Calculated results with some random noise added

| formula | space group | system | method | result |
|---|---|---|---|---|
| HfZrO4 | Pc | Fe migration by the interstitial mechanism, ordered ferroelectric, charge 0, unpaired electrons: 2 | approximate r²SCAN | migration energy along [1 0 0] 1.81 eV |
| BN | P63/mmc | Mo migration by the interstitial mechanism, hexagonal, charge +2, unpaired electrons: 2 | approximate HSE | 2D migration barrier in the (0 0 1) plane 1.54 eV |
| NiSi | Pnma | nickel-vacancy-assisted migration of nickel-site cobalt, orthorhombic | approximate r²SCAN | migration energy along [0 1 0] 3.18 eV |